Machine-learning estimates, not calculations

According to ML-estimated r2SCAN+rVV10, Fm-3m LaP(100) on Fm-3m MnO(100) has a work of separation of 1 J m-2.

At the ML-estimated r2SCAN+rVV10 level, a Zr (0001)/AuSn (10-10) junction shows a work of separation of 2.9 J m-2.

At the ML-estimated r2SCAN+rVV10 level, Pt3Sn (111) bonded to TaN-terminated ε-Fe2N-structured Ta2N (11−21) (remark: this method has passed no lab check, and failed one on pairs that react) shows a work of separation of 3.9 J m-2.

At the ML-estimated r2SCAN+rVV10 level, Pm-3m VIr3(111) on Pmmn Cu3Sn(100) shows a work of separation of 4.1 J m-2.

According to ML-estimated r2SCAN+rVV10, a Cd (10-11)/LuMg (100) junction has a work of separation of 2.5 J m-2.

At the ML-estimated r2SCAN+rVV10 level, a 1T'-MoTe2 (001)/Ag2O (110) junction (remark: this method failed a lab check: work of separation) shows a work of separation of 0.8 J m-2.

According to ML-estimated r2SCAN+rVV10, a CoB (210)/Rb2S3 (010) junction (remark: this method failed a lab check: work of separation) has a work of separation of 1.3 J m-2.

According to ML-estimated r2SCAN+rVV10, a Co2FeAl (100)/TiB (210) junction has a work of separation of 4.4 J m-2.

According to ML-estimated r2SCAN+rVV10, I4/mmm SrGa4(112) on Cmcm DyCl3(001) (remark: this method failed a lab check: work of separation) has a work of separation of 0.5 J m-2.

At the ML-estimated r2SCAN+rVV10 level, an YSb (100)/YGe (001) junction shows a work of separation of 1.1 J m-2.

According to ML-estimated r2SCAN+rVV10, a HoTl (100)/YB12 (111) junction has a work of separation of 3.9 J m-2.

According to ML-estimated r2SCAN+rVV10, a NbRu (110)/MgCu2 (100) junction has a work of separation of 3.4 J m-2.